Machine-learning estimates for possibly hypothetical materials (not simulated directly)

| Formula | Space group | System | Method | Remark | Trap depth E_c − E_t (+/0) [eV] |
|---|---|---|---|---|---|
| trigonal CaBa2Te3 | P-3m1 | point defect I_Te | ML-r2SCAN+rVV10 with HSE06 band edges | further charges may be stable | 0.01 |
| monoclinic Sc3YS6 | P21/m | point defect Br_S | ML-HSE | further charges may be stable | 0.02 |
| tetragonal MgAg2GeO4 | I-4 | point defect Sr_Ag | ML-r2SCAN with HSE06 band edges | further charges may be stable | 0.03 |
| monoclinic InVO8Se2 | P21/c | vanadium antisite on the indium site | ML-DD-RSH-CAM | further charges may be stable | 2.42 |
| tetragonal InAgS2 | I-42d | point defect Sr_Ag | ML-HSE | further charges may be stable | 0.02 |
| trigonal InAgP2Se6 | P-31c | point defect Cl_Se | ML-r2SCAN+rVV10 with HSE06 band edges | further charges may be stable | 0.65 |
| tetragonal Al2BeGe2As4 | P-421m | point defect B_Al | ML-r2SCAN with HSE06 band edges | further charges may be stable | 1.12 |
| In2Te3 | I41/amd | Mn on In's site | ML-r2SCAN with HSE06 band edges | further charges may be stable | 0.83 |
| orthorhombic ZnSr2O3 | Pnma | point defect Mn_Zn | ML-HSE | further charges may be stable | 2.17 |
| cubic ordered ZnSe0.875S0.125 | F-43m | point defect Al_Zn | ML-HSE | further charges may be stable | 0.01 |
| tetragonal ordered CdSe0.5Te0.5 | P-4m2 | point defect Se_i | ML-r2SCAN+rVV10 with HSE06 band edges | further charges may be stable | 1.20 |
| Mn2GeSnAs4 | I-4 | Ni on Mn's site | ML-r2SCAN+rVV10 with HSE06 band edges | further charges may be stable | 0.95 |